Values estimated by a neural network for materials that may not exist (not calculations)

ML-r2SCAN run on amorphous Cu43Si39H18 (at.%, 2.571 g/cm3) (remark: a learned potential made the glass) finished: static relative permittivity = 18.2
ML-r2SCAN run on Y3MnAl33Zn2 (P4/nmm) finished: G = 46.3 GPa
ML-r²SCAN+D4 run on Cs3AlTe3 (P21/c) finished: isotope-pure κph at T = 300 K, averaged over directions (BTE, r2SCAN) = 0.246 W/mK
ML-r²SCAN+rVV10 with HSE06 band edges run on P-3m1 Ta2C(01-11) on a F-43m BeTe(111)A substrate, fit 4 (remark: this method failed a lab check) finished: n-type Schottky barrier height = 1.36 eV